Learned estimates of DFT results for real and hypothetical materials.

monoclinic BaCaMgAs₂ in C2/c / ML-r2SCAN+rVV10 and r2SCAN / electron effective mass including polaronic renormalisation 0.5 mₑ
monoclinic Zn₃AsBr₃ in Pm / ML-HSEsol, of the electrons alone, at long wavelengths / refractive index n 2.2
C4H12Ir3Mo2N2O10 in P-1 / ML-r2SCAN+U+rVV10 / elastic modulus c66 25 GPa
Ni₅Ga₃–Si(001) interface / ML-r2SCAN with HSE06 band edges (remark: this method failed a lab check) / p-type barrier height 0.6 eV